Estimated by a model fitted to DFT

- Pm-3m Sc3InN(110) on Fm-3m Ag(100): surrogate r²SCAN+rVV10 work of separation 2.01 J/m^2
- AlB2-type ThNi2(10-11)/cubic LuRh2(110): surrogate r²SCAN+rVV10 work of separation 3.6 J/m^2
- R-3m KNdTe2(0001) on P63/mmc GaS(0001): surrogate r²SCAN+rVV10 work of separation 0.23 J/m^2
- fcc Cu(100)/Td-TaIrTe4(001): surrogate r²SCAN+rVV10 work of separation 1.11 J/m^2
- orthorhombic NbB(111)/orthorhombic BaZnF4(010): surrogate r²SCAN+rVV10 (remark: this method failed a lab check: work of separation) work of separation 1 J/m^2
- orthorhombic ScGe(010)/cubic GaP(110): surrogate r²SCAN+rVV10 (remark: this method failed a lab check: work of separation) work of separation 1.41 J/m^2
- cubic LaMg(100)/cubic ScN(100): surrogate r²SCAN+rVV10 (remark: this method failed a lab check: work of separation) work of separation 1.12 J/m^2
- cubic ScAl3(100)/hexagonal Tc(0001): surrogate r²SCAN+rVV10 work of separation 4.08 J/m^2
- Pd(001)/TiSi-terminated Ti5Si3(0001) (Mn5Si3 type): surrogate r²SCAN+rVV10 (remark: this method has passed no lab check, and failed one on pairs that react) work of separation 4.39 J/m^2
- α-GaGeTe(0001)/trigonal Hf2N2S(0001): surrogate r²SCAN+rVV10 work of separation 0.31 J/m^2
- hexagonal NbAu2(10-10)/trigonal CaMg2Sb2(0001): surrogate r²SCAN+rVV10 (remark: this method failed a lab check: work of separation) work of separation 2.12 J/m^2
- cubic LaRh2(110)/fcc Au(111): surrogate r²SCAN+rVV10 work of separation 2.96 J/m^2
- cubic LaMg(100)/cubic Ti2C(100): surrogate r²SCAN+rVV10 work of separation 1.87 J/m^2
- P63/mmc Ti3Al(0001) on P63/mmc V2AlC(0001): surrogate r²SCAN+rVV10 work of separation 5.25 J/m^2
- stannite Ag2ZnSnS4(001)/orthorhombic Sr2Sn(001): surrogate r²SCAN+rVV10 work of separation 1.38 J/m^2
- cubic Ir(110)/rock-salt MgO(100): surrogate r²SCAN+rVV10 (remark: this method failed a lab check: work of separation) work of separation 1.2 J/m^2
- fcc Pd(100)/cubic V3Si(111): surrogate r²SCAN+rVV10 work of separation 4.72 J/m^2
- Os(0001) on S-ended Ti2SC(0001) (211 MAX structure): surrogate r²SCAN+rVV10 (remark: this method has passed no lab check, and failed one on pairs that react) work of separation 2.47 J/m^2
- fcc Co(100)/orthorhombic Rb2ZnCl4(001): surrogate r²SCAN+rVV10 (remark: this method failed a lab check: work of separation) work of separation 0.47 J/m^2
- tetragonal InBi(102)/trigonal GeO2(10-10): surrogate r²SCAN+rVV10 (remark: this method failed a lab check: work of separation) work of separation 1.57 J/m^2
- wurtzite-derived Zn2PN3(100)/triclinic HfZrO4(001) [baddeleyite (001)]: surrogate r²SCAN+rVV10 work of separation 2.11 J/m^2
- hexagonal Ta2GaC(0001)/tetragonal CuBSe2(101): surrogate r²SCAN+rVV10 (remark: this method failed a lab check: work of separation) work of separation 2.82 J/m^2
- Fd-3m Bi2Ir2O7(100) on Fm-3m NdTe(100): surrogate r²SCAN+rVV10 work of separation 2.52 J/m^2
- bcc Li(100)/pyrochlore Lu2Sn2O7(110): surrogate r²SCAN+rVV10 (remark: this method failed a lab check: work of separation) work of separation 2.29 J/m^2
- pyrite-type PdSb2(111)/β-BeO2H2(101): surrogate r²SCAN+rVV10 (remark: this method failed a lab check: work of separation) work of separation 0.55 J/m^2
- Tl(0001)/V-terminated SrVO3(001) (cubic perovskite type): surrogate r²SCAN+rVV10 (remark: this method has passed no lab check, and failed one on pairs that react) work of separation 0.7 J/m^2
- tetragonal PaAs2(001)/monoclinic Ni3Sn4(20-1): surrogate r²SCAN+rVV10 work of separation 1.52 J/m^2
- tetragonal NbAs(001)/rhombohedral BaSiF6(10-10): surrogate r²SCAN+rVV10 (remark: this method failed a lab check: work of separation) work of separation 0.43 J/m^2
- Pm-3n Nb3Ge(110) on P42/mnm MoO2(101): surrogate r²SCAN+rVV10 work of separation 3.56 J/m^2
- tetragonal YB4(001)/body-centered tetragonal In(001): surrogate r²SCAN+rVV10 work of separation 1.97 J/m^2
- cubic LaPb3(100)/cubic CaO(100): surrogate r²SCAN+rVV10 (remark: this method failed a lab check: work of separation) work of separation 0.97 J/m^2
- rutile IrO2(100)/tetragonal Ti4O5(001): surrogate r²SCAN+rVV10 work of separation 4.43 J/m^2